Properties predicted by machine learning for possibly hypothetical materials:

We ran ML-r2SCAN+rVV10 on CsRbGa2S4 (C2/c) and found that its shear modulus is 12 GPa.

When Co2TaAl (P3m1) is calculated with ML-HSE06, the estimated band gap is 0.0 eV.

When the a-Hf0.9Al0.1Te1.95/SiGe interface is calculated with ML-r2SCAN with hybrid band edges (remark: a learned potential made the glass; this method failed a lab check), the conduction band offset (CBO, the insulator relative to the semiconductor) is 1.3 eV.

We ran ML-r2SCAN+rVV10 on the (001) surface of AgGa2PTe2 (I-4m2) and found that its ionization potential (IP) is 4.5 eV.

We ran ML-r2SCAN on MgGe3O7 (P-1, #2) and found that its static dielectric constant κ is 13.

When the TiRu/Ge(001) interface is calculated with ML-r2SCAN, the interface energy E_int is 1.2 J/m^2.

When Ru2BeO (P3m1, #156) is calculated with ML-r2SCAN, the E_f is -0.8 eV/atom.

We ran ML-r2SCAN with HSE06's shift on a-Hf0.93Sc0.07O1.218N0.498 (remark: a learned potential made the glass; this method failed a lab check) and found that its estimated Tauc optical gap is 3.7 eV.

We ran ML-r2SCAN on a-(La2O3)0.94(Al2O3)0.06 (remark: a learned potential made the glass) and found that its low-frequency dielectric constant is 26.

When CaMg2Zn10 (Fmmm, #69) is calculated with ML-r2SCAN, the E_f is -0.1 eV/atom.

We ran ML-r2SCAN on V3Rh2Hg3(101) (P4/mmm, #123) and found that its workfunction is 4.1 eV.

When Ba4GaNbO8 (Cmmm, #65) (at 300 K) is calculated with ML-r2SCAN+U, the isotopically pure lattice thermal conductivity is 4 W m-1 K-1.